ML-r²SCAN predicts that tetragonal MgZn2Sb2Pd15 [#107] has a rms Fermi velocity of 3.2 ×10⁵ m/s. ML-r²SCAN predicts that orthorhombic CaLaAu2Zn2 [#64] has a rms Fermi velocity of 4.5 ×10⁵ m/s. ML-r²SCAN predicts that La3NbGa8 [R3m] has a rms Fermi velocity of 3.4 ×10⁵ m/s. ML-r²SCAN gives hexagonal Ba11Sr2Mg4Al5 [#186] a rms Fermi velocity of 1.6 ×10⁵ m/s.